CsK4Rb3Se8 (space group P21, No. 4) / ML-r2SCAN+rVV10 and r2SCAN / highest longitudinal piezoelectric charge constant d: 2.6 pC/N